Rough figures, taken from calculations and perturbed at random.

The entry for an antimonene/WS₂ van der Waals heterostructure (remark: this method failed a lab check: barrier for holes) records the approximate r2SCAN+rVV10 with HSE06 band edges ΔEv (WS₂ relative to antimonene) as about -0.74 eV.
At the approximate r2SCAN level, the charge-state transition level (1+/2+) referenced to the VBM for the N_B–Hᵢ pair in hexagonal BN (remark: at or just beyond a band edge in HSE06) is about -0.6 eV.
For Al in place of Ge or Si at the interface of Si0.75Ge0.25 on Si(001) (1.69×10¹⁴ per cm²) (remark: the alloy is an ordered stand-in), we find the approximate r2SCAN solute energy relative to the main interface site (Si site, second atomic layer on the Si side) to be about 0.17 eV.
Turning to the Li_Zn–Hᵢ pair in ZnSe, the approximate HSE06 E_bind (energy released on pairing) for Fermi level in the middle of the gap amounts to about 0.5 eV.
As for the interface of β-(Al₀.₂₅Ga₀.₇₅)₂O₃ with β-Al₀.₅In₀.₂₅Ga₁.₂₅O₃ on a (−201) β-Ga₂O₃ substrate (remark: this method failed a lab check: barrier for holes), the ΔEv (β-Al₀.₅Ga₁.₅O₃ relative to β-Al₀.₅In₀.₂₅Ga₁.₂₅O₃) with approximate dielectric-dependent hybrid with spin–orbit coupling comes out at about -0.07 eV.
Going by approximate HSE06, the E_bind (energy released on pairing) for Fermi level at the conduction band minimum for the Li_Zn–Liᵢ pair in ZnO (remark: Li_Zn probably holds its hole too weakly here) should be 0.9 eV.
In this work, the φBn for LaGa₂ on β-Ga₂O₃(100) (remark: this method failed its lab check) at the approximate r2SCAN with HSE06 band edges level is -0.3 eV.
The value we adopt for the approximate HSE06 E_bind (energy released on pairing) for Fermi level at the conduction band minimum of the S_Si–Nᵢ pair in Si is 1.48 eV.
Method: approximate HSE06; property: metastable charge-state transition level (1+/2+) referenced to the VBM; structure: F on O's site next to N on O's site in cubic Y2O3 (Ia-3); value: about 0.58 eV.
In approximate r2SCAN (VASP, relaxed), the energy change on segregation from the bulk associated with the B dopant occupying void site 2, surrounded by 1 Ti and 3 Si atoms, in the film of amorphous-Ti₀.₅₀Si₀.₅₀-on-Si contact sample 1 is about -0.79 eV.
If you need the max. ETS over solute jumps for diffusion of the Sn_Zr-V_Zr complex in monoclinic ZrO₂ (4- charge state), approximate r2SCAN gives 2.72 eV.
